Surrogate-model predictions for known or invented materials (not calculations).

[ML-HSE06] Gd2ZnCr2S2O16 [Cm]: predicted E_gap = 3.72 eV
[ML-r2SCAN] Pb3Nb deposited on Al2O3 (remark: a learned potential made the glass; this method failed a lab check): WF_eff = 4.14 eV